ML estimates (not first-principles results)

We ran ML-r²SCAN on Ag2MgSnO4 (space group P21/c) (at 300 K) and found that its monoisotopic lattice thermal conductivity is 10.2 W m⁻¹ K⁻¹.
We ran ML-r²SCAN on BaAu2O4 (space group I41/a) and found that its lattice contribution to the thermal conductivity at room temperature (directional average, single isotope per element, r2SCAN + BTE) is 12.1 W m⁻¹ K⁻¹.